H<sub>6</sub>IrK<sub>2</sub>Rb in Fm-3m, no. 225 by ML-DFT (r2SCAN) => estimated band gap 3.4 eV
potassium ditelluride (K<sub>2</sub>Te<sub>2</sub>) in Pbam, no. 55 by ML-r²SCAN+rVV10 => estimated band gap 1.0 eV
C<sub>12</sub>H<sub>16</sub>Cl<sub>2</sub>ZnN<sub>4</sub>O<sub>8</sub> in P-1, no. 2 by ML-r²SCAN+rVV10 => estimated band gap 3.0 eV
GaSc3Mg4 in P4/mmm by ML-DFT-PBEsol => estimated band gap 0.0 eV
InP<sub>2</sub>Rb<sub>3</sub> in P2<sub>1</sub>/c, no. 14 by ML-r²SCAN+rVV10 => estimated band gap 1.1 eV
HfSi<sub>6</sub> in Immm, no. 71 by ML-DFT (r2SCAN) => estimated band gap 0.0 eV
SeSr<sub>6</sub>Te<sub>5</sub> in Pc, no. 7 by ML-r²SCAN+rVV10 => estimated band gap 2.2 eV
C<sub>7</sub>Na<sub>4</sub>Nb<sub>3</sub>Y<sub>2</sub> in P-3m1, no. 164 by ML-DFT (r2SCAN) => estimated band gap 0.0 eV